Approximate values from a learned model.

When K₃Ag₃Ir₂O₈ [Pc, #7] is calculated with ML-r2SCAN meta-GGA (remark: without LO-TO splitting), the ω_max(Γ) is 700 1/cm.

When BaCN₂ [R-3m, #166] is calculated with ML-r²SCANh (remark: without LO-TO splitting), the ω_max(Γ) is 2059 1/cm.

When C₆H₆CdN₄ [P1, #1] is calculated with ML-r²SCAN+rVV10 (remark: without LO-TO splitting), the ω_max(Γ) is 3218 1/cm.

We ran ML-r2SCAN meta-GGA on BaIn2GeS6 [Cm] (remark: without LO-TO splitting) and found that its ω_max(Γ) is 416 1/cm.

When Rb₃Ca₂BiO₆ [R-3m, #166] is calculated with ML-r2SCAN meta-GGA (remark: without LO-TO splitting), the ω_max(Γ) is 524 1/cm.

We ran ML-r2SCAN meta-GGA on GdP₄H₄BrO₁₂ [Pnc2, #30] (remark: without LO-TO splitting) and found that its ω_max(Γ) is 3435 1/cm.

When Fe₃Ge₂O₈ [Cmce, #64] is calculated with ML-r²SCAN+U (remark: without LO-TO splitting), the ω_max(Γ) is 825 1/cm.

When MgHgGe₂P₄ [I-4, #82] is calculated with ML-r²SCAN+rVV10 (remark: without LO-TO splitting), the ω_max(Γ) is 400 1/cm.